Values estimated by a neural network for possibly hypothetical materials (not calculations)

We ran ML-HSE06 on ScAgSe<sub>2</sub> [P-3m1, #164] and found that its estimated energy gap is 1.5 eV.
We ran ML-HSE06 on SrHCl [P4/nmm] and found that its estimated energy gap is 4.9 eV.
We ran ML-HSE06 on ordered IrSb<sub>2.25</sub>As<sub>0.75</sub> [R3, #146] and found that its estimated energy gap is 0.7 eV.
We ran ML-HSE06 on Rb2Cu2SnTe4 [Ibam] and found that its estimated energy gap is 1.0 eV.
When Na4SO5 [I4/m] is calculated with ML-HSE06, the estimated energy gap is 4.9 eV.
When AgLa<sub>5</sub>Te<sub>4</sub> [Immm, #71] is calculated with ML-HSE06, the estimated energy gap is 0.0 eV.
When ZrLi<sub>2</sub>TeO<sub>6</sub> [Amm2, #38] is calculated with ML-HSE06, the estimated energy gap is 4.3 eV.
When TaInSr<sub>2</sub>O<sub>6</sub> [I4/m, #87] is calculated with ML-HSE06, the estimated energy gap is 5.9 eV.
We ran ML-HSE06 on CdMgRb<sub>2</sub>F<sub>6</sub> [P4/mmm, #123] and found that its estimated energy gap is 6.6 eV.
When Ni2Rh9Pt [P4/mmm] is calculated with ML-HSE06, the estimated energy gap is 0.0 eV.
We ran ML-HSE06 on Be<sub>2</sub>B<sub>2</sub>S<sub>2</sub>O<sub>11</sub> [P2<sub>1</sub>/c, #14] and found that its estimated energy gap is 9.0 eV.
When BiCa<sub>2</sub>I [R-3m, #166] is calculated with ML-HSE06, the estimated energy gap is 1.5 eV.
When Sr<sub>3</sub>Se<sub>4</sub>O<sub>11</sub> [P-1, #2] is calculated with ML-HSE06, the estimated energy gap is 5.2 eV.
We ran ML-HSE06 on Al<sub>2</sub>MnCaO<sub>6</sub> [C2, #5] and found that its estimated energy gap is 4.2 eV.
We ran ML-HSE06 on Sn<sub>4</sub>Zr<sub>3</sub>HfO<sub>12</sub> [P1, #1] and found that its estimated energy gap is 3.0 eV.
We ran ML-HSE06 on C<sub>4</sub>H<sub>9</sub>N<sub>4</sub>In [P-1, #2] and found that its estimated energy gap is 5.1 eV.
We ran ML-DD-r2SCANH with spin-orbit coupling on Li2Sn(SO4)2 [R-3m] and found that its estimated energy gap is 6.7 eV.
When PbCaBa<sub>2</sub>Se<sub>4</sub> [P4/mmm, #123] is calculated with ML-HSE06, the estimated energy gap is 1.9 eV.
When indium(III) iodate [R-3, #148] is calculated with ML-PBE0, the estimated energy gap is 5.6 eV.
When Na2CeGe6O15 [C2/c] is calculated with ML-HSE06, the estimated energy gap is 4.2 eV.
When Ge<sub>2</sub>Sb<sub>2</sub>Pb<sub>2</sub>Se<sub>7</sub> [P-1, #2] is calculated with ML-HSE06, the estimated energy gap is 1.4 eV.
When Al<sub>6</sub>RbSi<sub>2</sub>F<sub>27</sub> [C2, #5] is calculated with ML-HSE06, the estimated energy gap is 9.6 eV.
When Al<sub>7</sub>SbTe<sub>7</sub>S<sub>5</sub> [Pmmn, #59] is calculated with ML-HSE06, the estimated energy gap is 2.3 eV.
When ThMg<sub>2</sub>O<sub>4</sub> [P4/nmm, #129] is calculated with ML-HSE06, the estimated energy gap is 4.9 eV.
We ran ML-HSE06 on TiNaRbO<sub>3</sub> [P2<sub>1</sub>/m, #11] and found that its estimated energy gap is 5.3 eV.
When W<sub>3</sub>TiRb<sub>2</sub>O<sub>12</sub> [C2, #5] is calculated with ML-HSE06, the estimated energy gap is 4.1 eV.
When Ni<sub>3</sub>Ti<sub>4</sub>Hf<sub>2</sub>Ca<sub>4</sub>O<sub>22</sub> [P2<sub>1</sub>, #4] is calculated with ML-HSE06, the estimated energy gap is 2.3 eV.
When BiNa<sub>3</sub>Se<sub>3</sub> [R3c, #161] is calculated with ML-DD-r2SCANH with spin-orbit coupling, the estimated energy gap is 2.4 eV.
We ran ML-HSE06 on praseodymium orthotantalate [Pca2<sub>1</sub>, #29] (remark: 4f levels left out) and found that its estimated energy gap is 5.1 eV.
When La<sub>2</sub>SiO<sub>2</sub>N<sub>2</sub> [Pnma, #62] is calculated with ML-HSE06, the estimated energy gap is 3.2 eV.
When NpAc<sub>2</sub>Cs<sub>3</sub>Se<sub>6</sub> [C2/m, #12] is calculated with ML-DD-r2SCANH with spin-orbit coupling, the estimated energy gap is 2.6 eV.
When Ga<sub>3</sub>Ni<sub>3</sub>Ho<sub>14</sub> [P4<sub>2</sub>/nmc, #137] is calculated with ML-HSE06 (remark: 4f levels left out), the estimated energy gap is 0.0 eV.